Predictions of a model fitted to DFT for possibly hypothetical materials (not calculations):

Calculations on glassy Bi0.67B0.33O1.5 with ML-r2SCAN meta-GGA (remark: a learned potential made the glass) yield a static relative permittivity of 21.1.

With ML-r2SCAN meta-GGA, we obtain for glassy H0.58Si0.25C0.13N0.04 (density 2.214 g/cm³) (remark: a learned potential made the glass) a static relative permittivity of 7.42.

Calculations on glassy Al0.79Si0.13Te0.08O1.605 with ML-r2SCAN meta-GGA (remark: a learned potential made the glass) yield a static relative permittivity of 8.5.

Calculations on amorphous Ga54Si19Zn14P13 oxide with ML-r2SCAN meta-GGA (remark: a learned potential made the glass) yield a static relative permittivity of 8.3.